Estimated by a model fitted to DFT

## quartz-type GeO2, Se at an O site beside S in place of one O atom
estimated HSE06 results
energy gain upon S_O(0) + Se_O(0) → S_O–Se_O(0): 0.2 eV

## β-Ga2O3, substitutional Mo on the Ga site as a nearest neighbour of the Ti-on-Ga substitution
ML-estimated HSE06 results
binding energy (positive if they attract) (Mo_Ga(+2) + Ti_Ga(+1) → Mo_Ga–Ti_Ga(+3)): -0.69 eV

## 4H-SiC, nearest-neighbour pair of the F_i defect and Be at an interstitial site
estimated HSE06 results
remark: shallow levels aren't counted
thermodynamic charge transition level (+1/-1) from the valence band: 2.63 eV

## HfZrO4 (Pc), Br substituting for O and Sb occupying one Hf site side by side, an ordered alloy
estimated HSE06 results
binding energy of the complex formed via Br_O(+3) + Sb_Hf(+1) → Br_O–Sb_Hf(+4): -0.4 eV

## cuprite Cu2O, Li_Cu-O_i pair
ML-predicted HSE06 results
remark: shallow levels aren't counted
-1/-2 thermodynamic level below the CBM: 0.17 eV

## polar orthorhombic HfO2, N interstitial with charge -1
estimated HSE06 results
diffusion barrier: 0.98 eV

## TiO2 (I41/amd), Ru in interstitial configuration in the +3 charge state, anatase
estimated r2SCAN results
migration barrier: 1.38 eV

## MgO (Fm-3m), nearest-neighbour pair of one Fe atom in an interstitial position and interstitial Mg
ML-HSE06 results
binding energy for all-neutral constituents: 0.71 eV

## wurtzite AlN, Mo_i carrying total charge +1
ML-HSE06 results
diffusion barrier: 2.13 eV

## monoclinic zirconium oxide (P2_1/c, No. 14), complex formed by a Hf substitutional on Zr and an interstitial vanadium atom
surrogate HSE06 hybrid DFT results
complex binding energy (energy released on pairing) for Hf(Zr)^0 + vanadium(i)^- → (Hf(Zr)-vanadium(i))^-: 0.1 eV

## CaF2, Ga_i [+1], fluorite-type
ML-HSE06 results
long-range migration barrier: 1.11 eV

## rhombohedral LaAlO3 (R-3c), Cd on La's site next to interstitial H
ML-HSE06 results
equilibrium binding energy at mid-gap: 0.75 eV

## InGaZnO4 (P2/m), nearest-neighbor pair of a V_Ga vacancy and a Ga_Zn substitution, an ordered alloy
estimated HSE06 results
binding energy evaluated at the valence band's top: 0.43 eV

## silicon-I, vanadium in an interstitial position adjacent to a substitutional tin dopant
estimated HSE06 results
pair binding energy (neutral defects, > 0 is attractive): 0.12 eV

## cubic BN, Cu interstitial adjacent to Cd on the B sublattice
ML-estimated HSE06 results
remark: shallow levels aren't counted
+1/0 level relative to the VBM: 2.1 eV

## bixbyite In2O3 (Ia-3), S occupying one O site immediately neighbouring a single Zn atom replacing In
estimated HSE06 results
stabilization energy of the pair in S_O(+4) + Zn_In(+1) → S_O–Zn_In(+5): 3.9 eV